Learned estimates of DFT results for real and hypothetical materials:

When In_Na in Na5Nd4Si4O16F in I-4 (at the chemical potential limit most favorable to the defect) is calculated with ML-r²SCAN with HSE06 band edges (remark: further charges may be stable), the formation energy ΔEf with the Fermi level at the center of the bandgap is 0.68 eV. We ran ML-HSE06 hybrid DFT on Sn_Te in AlSi2AsTe6 in R3 (remark: further charges may be stable) and found that its (0/+1) donor level above the valence band is 0.40 eV. When non-crystalline 41.8Ta2O5·22.1La2O3·36.1SiO2 is calculated with ML-r2SCAN meta-GGA (remark: a learned potential made the glass), the formation energy per atom is -3.17 eV per atom. When crystalline VW on a-SiO2 is calculated with ML-r2SCAN meta-GGA (remark: a learned potential made the glass), the work per unit area to separate the interface without relaxation is 2.28 J m⁻². We ran ML-r²SCAN, quasi-harmonic to first order on Y10Sc2Ti3Se13 in P3m1 and found that its mean linear thermal expansion coefficient at 300 K from r2SCAN is 11.6 ppm/K. When amorphous Al39Ta38Sb23 oxide is calculated with an ML model of a learned potential, the mass density (ρ) is 5.09 g cm⁻³. When non-crystalline Ge46Te20Se34 is calculated with ML-r²SCAN+rVV10 (remark: a learned potential made the glass), the Young modulus is 26.7 GPa. When amorphous Hf69Zr19La12 oxide is calculated with ML-r²SCAN+rVV10 (remark: a learned potential made the glass), the mass density (ρ) is 8.30 g cm⁻³. When B2Te5 in C2/m is calculated with ML-r²SCAN+rVV10, the effective mass of electrons is 0.32 m0. When dilute N_C in C in P63/mmc is calculated with ML-r²SCAN+rVV10, the enthalpy of solution from the pure element is 1.02 eV. We ran ML-r²SCAN+U on SrTaMn3WO10 in P-1 and found that its effective hole mass is 6.1 m0. When NaLuS2(0001) grown on cubic C(110) is calculated with ML-r²SCAN+rVV10 with HSE06 band edges, the valence band offset ΔEv (positive if lower in C) is 1.69 eV.